These calculated values have been blurred a little, so none is exact

Crystal, Space group, Case, Theory, Remark, Result
HfZrO4, Pc, "F on O's site next to N on O's site, an ordered alloy", approximate DFT-HSE06, -, complex binding energy (positive means attraction) for (F_O-N_O)^+2 formed from F_O^+1 + N_O^+1 0.28 eV
corundum (aluminum oxide), -, zirconium-fluorine pair (Zr_Al–F_O), approximate DFT-HSE06, -, E(+2/+1) - E_VBM 5.22 eV
monoclinic HfO2, P21/c, Ca on Hf's site next to Mg on Hf's site, approximate DFT-HSE06, Ca_Hf–Mg_Hf(-4) may not be converged, complex binding energy (positive means attraction) for (Ca_Hf-Mg_Hf)^-4 formed from Ca_Hf^-2 + Mg_Hf^-2 -0.83 eV
tetragonal tin dioxide, No. 136, "Hf_i diffusion, rutile, 4+ charge state", approximate DFT-r2SCAN, -, migration energy along [0 0 1] 1 eV
bixbyite indium(III) oxide, -, oxygen-tungsten pair (O_i–W_In), approximate DFT-HSE06, -, complex binding energy (positive means attraction) for (W_In-O_i)^+1 formed from W_In^+3 + O_i^-2 3.41 eV
4H-silicon carbide, -, germanium-boron pair (Ge_Si–B_Si), approximate DFT-HSE06, -, E(0/-1) - E_VBM 0.38 eV
alpha-quartz GeO2, P3121, N on O's site next to P on Ge's site, approximate DFT-HSE06, -, E(+2/+1) - E_VBM 0.56 eV
LiTaO3, R3c, "As migration by the interstitial mechanism, rhombohedral, charge +5", approximate DFT-r2SCAN, "The lowest form's or the saddle's largest moves, in the smaller cell and then in HSE06, add up to over 0.8 Å, so HSE06's value is less sure", ΔEm for 3D migration 3.08 eV
orthorhombic yttrium fluoride, No. 62, "He_i diffusion, orthorhombic, neutral charge state", approximate DFT-r2SCAN, -, migration energy along [0 1 0] 1.18 eV
monoclinic ZrO2, P21/c, Mg on Zr's site next to Nb on Zr's site, approximate DFT-HSE06, the host may rearrange around Mg_Zr–Nb_Zr(+2); the host may rearrange around Mg_Zr(+1), complex binding energy (positive means attraction) for (Mg_Zr-Nb_Zr)^+2 formed from Mg_Zr^+1 + Nb_Zr^+1 0.48 eV
wurtzite gallium nitride, -, vacancy-silicon pair (V_N–Si_Ga), approximate DFT-HSE06, -, complex binding energy (positive means attraction) for (Si_Ga-V_N)^0 formed from Si_Ga^+1 + V_N^-1 -0.15 eV
cubic boron nitride, No. 216, "diffusion of the Fe_B-V_B complex, zinc-blende, 3- charge state, unpaired electrons: 1", approximate DFT-HSE06, -, ΔEm for 3D migration 4.53 eV
tetragonal SrTiO3, I4/mcm, vacancy of Sr next to a vacancy of Sr, approximate DFT-HSE06, "sensitive to the host's soft mode; the perfect host can distort, which the reference lacks; the host may rearrange around v_Sr–v_Sr(0); the host may rearrange around v_Sr–v_Sr(-1)", E(0/-1) - E_VBM 0.21 eV
sinoite (disilicon dinitride oxide), -, carbon-boron pair (C_N–B_Si), approximate DFT-HSE06, B_Si–C_N can rearrange into a lower defect, complex binding energy (positive means attraction) for neutral defects 0.59 eV
cubic gallium arsenide, No. 216, "Cu_i diffusion, zinc-blende, 1+ charge state", approximate DFT-HSE06, -, ΔEm for 3D migration 0.17 eV
cubic yttria, No. 206, oxygen-hafnium pair (O_i–Hf_Y), approximate DFT-HSE06, -, complex binding energy (positive means attraction) for neutral defects 2.91 eV